These calculated values have been blurred a little, so none is exact

Formula & Symmetry & System & Theory & Result \\
\hline
baddeleyite (ZrO$_{2}$) & - & N-on-O substitution adjacent to a Cl-on-O substitution & approximate hybrid DFT (HSE06) & complex binding energy for E$_{F}$ = E$_{v}$ + E$_{g}$/2 (energy released on pairing) 0.32 eV \\
HfO$_{2}$ & Pca2$_{1}$, no. 29 & Ti-on-Hf substitution adjacent to a C-on-O substitution & approximate hybrid DFT (HSE06) & complex binding energy for C$_\text{O}$[2-] + Ti$_\text{Hf}$[-] -> (C$_\text{O}$-Ti$_\text{Hf}$)[3-] (energy released on pairing) -0.55 eV \\